* Ba$_{3}$P$_{4}$(110) [Fdd2] on top of BP(110) [F$\bar{4}$3m]: ML-r²SCAN+rVV10 with HSE06 band edges band offset VBM(Ba$_{3}$P$_{4}$) − VBM(BP) 0.42 eV
* Ba$_{3}$P$_{4}$(010) [Fdd2] on top of BaSnO$_{3}$(100) [Pm$\bar{3}$m]: ML-r²SCAN+rVV10 with HSE06 band edges band offset VBM(Ba$_{3}$P$_{4}$) − VBM(BaSnO$_{3}$) 2.89 eV
* R-3m AgInO2(01-12) on P42/mnm NiF2(101), fit 2: ML-r²SCAN+rVV10 with HSE06 band edges band offset VBM(AgInO$_{2}$) − VBM(NiF$_{2}$) 1.74 eV
* F-43m InSb(110) on P21/m V2O5(001): ML-r²SCAN+rVV10 with HSE06 band edges band offset VBM(InSb) − VBM(V$_{2}$O$_{5}$) 2.41 eV
* BP(100) [F$\bar{4}$3m] on top of SrMg$_{2}$As$_{2}$(0001) [P$\bar{3}$m1]: ML-r²SCAN+rVV10 with HSE06 band edges band offset VBM(BP) − VBM(SrMg$_{2}$As$_{2}$) 0.61 eV
* ZnPtF$_{6}$(01$\bar{1}$2) [R$\bar{3}$] on top of InSe(0001) [P6$_{3}$/mmc]: ML-r²SCAN+rVV10 with HSE06 band edges band offset VBM(ZnPtF$_{6}$) − VBM(InSe) -3.75 eV
* PbTe(100) [Fm$\bar{3}$m] on top of GaAs(110) [F$\bar{4}$3m], fit 4: ML-r²SCAN+rVV10 with HSE06 band edges band offset VBM(PbTe) − VBM(GaAs) -0.07 eV
* NaBr(110) [Fm$\bar{3}$m] on top of BiGaO$_{3}$(001) [Pcca]: ML-r²SCAN+rVV10 with HSE06 band edges band offset VBM(NaBr) − VBM(BiGaO$_{3}$) -0.38 eV
* Pnma LaYO3(001) on P21/c TaON(11-1): ML-r²SCAN+rVV10 with HSE06 band edges band offset VBM(LaYO$_{3}$) − VBM(TaON) -1.10 eV
* KO(110) [Cmce] on top of NaCl(100) [Fm$\bar{3}$m]: ML-r²SCAN+rVV10 with HSE06 band edges band offset VBM(KO) − VBM(NaCl) 2.90 eV
* Fd-3m Co3O4(100) on P21/c ZnAs2(100): ML-r²SCAN+rVV10 with HSE06 band edges band offset VBM(Co$_{3}$O$_{4}$) − VBM(ZnAs$_{2}$) -1.64 eV
* Si$_{3}$N$_{4}$(10$\bar{1}$0) [P31c] on top of SiO$_{2}$(10$\bar{1}$0) [P3$_{2}$21]: ML-r²SCAN+rVV10 with HSE06 band edges band offset VBM(Si$_{3}$N$_{4}$) − VBM(SiO$_{2}$) 2.47 eV